{"compound": "niobium", "system": "isolated Ru solute atom", "method": "ML-r²SCAN", "enthalpy of solution from the pure element [eV]": -1.14}
{"compound": "GaP0.6875Sb0.3125/AlAs on In0.25Al0.75P(001)", "method": "ML-HSE06 + spin-orbit coupling", "remark": "this method failed a lab check", "band offset VBM(first layer) − VBM(second layer) [eV]": 0.81}
{"compound": "P4/mcc NbTe₄(100)/P6₃mc CuI(10-10) contact", "method": "ML-r2SCAN+rVV10 with HSE06 band edges", "remark": "this method failed a lab check", "Schottky barrier to the conduction band [eV]": 2.09}
{"compound": "TeSe₂(10-110) surface", "space_group": "R-3m", "system": "from the bulk band edges", "method": "ML-HSE06", "ionization potential [eV]": 5.40}
{"compound": "Y₃Zr₃Ge₃Te₁₀", "space_group": "P3", "method": "ML-r2SCAN+rVV10", "formation energy per atom [eV atom⁻¹]": -1.07}
{"compound": "amorphous Mg37Si28In23Ta12 oxynitride with 28% N", "method": "an ML model of a learned potential", "mass density ρm [g/cm³]": 4.36}
{"compound": "Pm-3n Nb3Sn(111) on P21/c HfO2(10-1)", "method": "ML-r2SCAN+rVV10 with HSE06 band edges", "remark": "this method failed a lab check", "Schottky barrier to the conduction band [eV]": 1.46}
{"compound": "PbMg₈Si₇F₄₈", "space_group": "R-3", "method": "ML-r²SCAN", "hole mass [m0]": 28.3}
{"compound": "I4₁md NbAs(001) on top of R-3m PtCoO₂(0001)", "method": "ML-r2SCAN+rVV10", "remark": "this method failed a lab check", "work of interfacial separation [J/m²]": 6.37}
{"compound": "Hf₂Pt₉In(111) surface", "space_group": "P4/mmm", "method": "ML-r²SCAN", "work function Φ [eV]": 4.74}
{"compound": "F-43m InAs(110)/I-42d CaGeN₂(001) heterojunction", "method": "ML-r2SCAN+rVV10 with HSE06 band edges", "band offset VBM(film) − VBM(substrate) [eV]": 0.94}
{"compound": "amorphous Al59Ta41 oxide", "method": "ML-r2SCAN+rVV10", "remark": "a learned potential made the glass", "elastic modulus (E) [GPa]": 120}
{"compound": "AcPd₃In₂", "space_group": "P6/mmm", "method": "ML-r²SCAN", "estimated energy gap [eV]": 0.00}
{"compound": "HfZr₂Te₃F₆(100) surface", "space_group": "Pca2₁", "system": "from the bulk band edges", "method": "ML-HSE06", "ionization potential [eV]": 5.61}
{"compound": "CaCr₂S₄", "space_group": "Pnna", "method": "ML-r2SCAN and r2SCAN+rVV10", "static k value": 12.7}
{"compound": "ZrAl₃ on InGaAs₂(001)", "method": "ML-r2SCAN with HSE06 band edges", "remark": "this method failed a lab check", "Schottky barrier to the conduction band [eV]": -0.18}
{"compound": "CaLa4Co", "space_group": "R-3m", "method": "ML-r²SCAN", "plasma energy ħω_p [eV]": 2.36}
{"compound": "In₀.₇₅Al₀.₂₅As/In₀.₁₈₇₅Al₀.₈₁₂₅As₀.₈₁₂₅Sb₀.₁₈₇₅ on a (001) GaSb substrate", "method": "ML-HSE06 + spin-orbit coupling", "remark": "this method failed a lab check", "band offset CBM(second layer) − CBM(first layer) [eV]": 0.68}
{"compound": "BaGe₂Pd₈(110) surface", "space_group": "Imma", "method": "ML-r²SCAN", "surface energy [J/m²]": 1.20}
{"compound": "InAs0.625P0.375/AlAs0.25Sb0.75 on In0.25Al0.75As(001)", "method": "ML-HSE06 + spin-orbit coupling", "remark": "this method failed a lab check", "band offset VBM(first layer) − VBM(second layer) [eV]": -0.35}
{"compound": "SrGeTe2", "space_group": "P21/c", "system": "(001) surface", "method": "ML-r2SCAN+rVV10", "surface energy [J/m²]": 0.38}
{"compound": "SnTaSe₂", "space_group": "P-6m2", "method": "ML-r2SCAN+rVV10", "plasma energy ħω_p [eV]": 4.16}
{"compound": "ScPt₆P₄", "space_group": "P-6m2", "method": "ML-r²SCAN", "intrinsic resistivity at 300 K [micro-ohm cm]": 102}
{"compound": "Ba₁₄Si₁₉", "space_group": "R-3c", "system": "neutral V_Si center, silicon chemical potential at its upper limit", "method": "ML-r²SCAN", "defect formation enthalpy ΔHf [eV]": 0.91}
{"compound": "manganese", "space_group": "P4₁32", "system": "isolated Cu solute atom", "method": "ML-r²SCAN", "enthalpy of solution from the pure element [eV]": 0.01}
{"compound": "cesium bis(fluorosulfonyl)imide(10-1) surface", "space_group": "P2₁/c", "system": "from the bulk band edges", "method": "ML-HSE06", "ionization potential [eV]": 8.93}
{"compound": "Al₆S₇", "space_group": "P-1", "method": "ML-r2SCAN+rVV10", "remark": "without LO-TO splitting", "top zone-centre optical mode [cm-1]": 492}
{"compound": "Ti4AlAsN2", "space_group": "P-6m2", "method": "ML-r²SCAN", "formation energy per atom [eV atom⁻¹]": -1.36}
{"compound": "V₂MoRe", "space_group": "Fm-3m", "method": "ML-PBEsol", "intrinsic resistivity at 300 K [micro-ohm cm]": 5.4}
{"compound": "glassy germanium-arsenic-selenium (29 at.% Ge, 15 at.% As and 56 at.% Se)", "method": "ML-r2SCAN with HSE06's shift", "remark": "a learned potential made the glass; this method failed a lab check", "estimated Tauc gap energy ET [eV]": 1.39}
{"compound": "SrMg2O3", "space_group": "Immm", "system": "interstitial H", "method": "an ML model of the study of a defect (r2SCAN, against HSE06's band edges, with one trapped carrier's self-interaction removed)", "remark": "further charges may be stable", "energy of formation of the defect with the Fermi energy at the gap centre, in the growth limit that favours it [eV]": 1.29}
{"compound": "P₂Te", "space_group": "P-3m1", "method": "ML-r2SCAN+D4", "modulus of elasticity in shear [GPa]": 24.8}